These calculated values have been blurred a little, so none is exact.

Going by approximate HSE, the double donor level (+/2+) above Ev for N on O's site next to a vacancy of Al in theta-Al2O3 (C2/m) (remark: N_O–v_Al(+2) can rearrange into a lower defect; N_O–v_Al can rearrange into a lower defect) should be 1.8 eV.
What does approximate PBE0 give for the transition level (-/+) above Ev of Ge on Y's site in cubic Y2O3 (Ia-3)? about 3.96 eV.
The predicted acceptor level (-/0) above Ev for silicon-site phosphorus next to hafnium-site titanium in zircon-type hafnium silicate, using approximate r²SCAN, is 5.3 eV.
If approximate HSE is used for O on N's site next to Si on Al's site in wurtzite AlN (P63mc), the resulting transition level (0/2+) above Ev is about 3.81 eV.
Approximate PBE0 puts the acceptor level (-/0) above Ev for B on Si's site next to C on N's site in Si2N2O (Cmc21) (remark: B_Si–C_N can rearrange into a lower defect) at 1.9 eV.
Method: approximate PBE0; property: transition level (-/+) above Ev; structure: nitrogen-site oxygen next to aluminum-site yttrium in 2H-aluminum nitride; value: about 5.92 eV.
With exchange and correlation described by approximate r²SCAN, the transition level (2-/0) above Ev for aluminum-site gallium next to aluminum-site gallium in sapphire (alumina) (remark: some electrons of Ga_Al–Ga_Al(-2) may be the host's own) is 6.42 eV.
For hafnium-site magnesium next to hafnium-site silicon in ferroelectric orthorhombic hafnium oxide (remark: some electrons of Mg_Hf–Si_Hf(-4) may be the host's own; Mg_Hf–Si_Hf(-4) may not be converged), the transition level (4-/3-) above Ev expected from approximate HSE is 5.9 eV.
In this work, the double donor level (+/2+) above Ev for aluminum-site germanium next to aluminum-site lanthanum in α-alumina at the approximate r²SCAN level is 0.38 eV.
Turning to a gallium-on-arsenic antisite defect next to gallium-site zinc in zincblende gallium arsenide, the approximate r²SCAN donor level (0/+) above Ev amounts to about -0.22 eV.
In the approximate r²SCAN description of Ca on Hf's site next to N on O's site in monoclinic HfO2 (P21/c), the triple donor level (2+/3+) above Ev is 0.4 eV.
For the transition level (5+/7+) above Ev of oxygen-site carbon next to interstitial hydrogen in c-indium oxide (remark: C_O–H_i(+7) may not be converged; the host may rearrange around C_O–H_i(+5); C_O–H_i(+5) may not be converged), approximate PBE0 yields 1.56 eV.
The predicted acceptor level (-/0) above Ev for B on Si's site next to C on N's site in beta-Si3N4 (P63/m), using approximate PBE0, is about 2.36 eV.
We report the approximate r²SCAN double acceptor level (2-/-) above Ev for an oxygen vacancy next to a silicon vacancy in alpha-quartz silica (P3_221) (remark: v_O–v_Si(-2) may not be converged) as about 3.04 eV.
